Estimates, from a fitted model

Chapter 3 focuses on Ni₂ZnNb, with an ML-estimated lattice part of the thermal conductivity of 3.96 W/mK.